monoclinic Ba₂CdSn₃Te₂F₈ (space group #8) | ML-HSE | estimated minimum direct band gap 2.06 eV
Ti4Co4Si7 (space group I4/mmm) | ML-r²SCAN | 12 component of the elastic stiffness tensor in Voigt notation 115 GPa
triclinic C₁₉H₁₈Al₂ (space group #2) | ML-r2SCAN+SOC | bandgap (r2SCAN, SOC included) 3.11 eV
CaYMnCu5 (space group P4/mmm) | ML-r²SCAN | 33 component of the elastic stiffness tensor in Voigt notation 115 GPa
orthorhombic H₁₂C₁₅S₈N₄ (space group #24) | ML-r2SCAN+SOC | conduction-band spin-splitting constant α 0.0522 eV Å
monoclinic Sr₂Mg₂Al₃GaO₁₀ (space group #14) | ML-r2SCAN shifted to the HSE06 gap | index of refraction n for 589 nm light 1.70
rhombohedral TbYCo₃RuC₂ (space group #166) | ML-r²SCAN | P-wave velocity VP 5.53 km s⁻¹
glassy Si₀.₆₅Y₀.₂₂Al₀.₁₃O₀.₆₆₁N₀.₇₇₆ | ML-r2SCAN+rVV10 (remark: a learned potential made the glass) | cation coordination number (mean) 4.56
triclinic Ca₃Zn₂Cu₂As₄ (space group #2) | ML-r2SCANh | D_calc 5.07 g/cm^3
orthorhombic SrHfO₃ (010) deposited on B1 LuN (100) | ML-r2SCAN+rVV10 with HSE06 band edges | conduction band offset ΔEc (positive if lower in the substrate) 1.98 eV
Cu2CoTiO5 (space group C2/m) | ML-r2SCAN+U shifted to the HSE06 gap | Abbe coefficient 9.6
Mn2Zn6SiPtAu2 (space group Pmmm) | ML-r²SCAN | imaginary dielectric function ε2 (interband only) at 2 eV 20.9
orthorhombic GeZnMoO₄ (space group #74) | ML-r2SCAN+U | normalized volume derivative of the magnetic moment, (V/M)(dM/dV) 0.33
Ag2ScAlTe4 (space group I-4) | ML-r2SCAN+rVV10 | Debye temp. 143 K
Rb4CdV5O15Cl (space group P4) | ML-r²SCAN | effective mass of holes in the a–b plane 7.4 mₑ
hexagonal Na₈VP₄ (space group #174) | ML-r²SCAN | density of states at the Fermi level with spin-orbit coupling 0.162 per eV per atom
monoclinic Zr₃₂Ni₈Pd₃Pt₂₁ (space group #12) | ML-r²SCAN | modulus of hydrostatic compression 165 GPa
orthorhombic SrMoP₂O₈ (space group #24) | ML-r2SCAN+U shifted to the HSE06 gap | refractive index n (λ → ∞) 1.82
BaAuZnSn (space group F-43m) | ML-r²SCAN | average interband contribution to Im(ε) in the 800–2500 nm range 31.7
trigonal Co₇Ni₂ (space group #162) | ML-r²SCAN | spin polarisation at the Fermi level -70 %
tetragonal TiPd₁₂Ge₃ (space group #123) | ML-r²SCAN | smallest principal plasma frequency 1.82 eV
monoclinic RbInGeSbTe₄Se₂ (space group #13) | ML-r2SCAN+rVV10 | estimated Eg^dir (with SOC) 0.70 eV
monoclinic Ca₄MoO₆ (space group #15) | ML-r2SCAN+U and HSE06 | band strength A of the most intense IR absorption 1294 km/mol
cubic Zn₂RhAu (space group #225) | ML-r²SCAN | 11 component of the elastic stiffness tensor in Voigt notation 172 GPa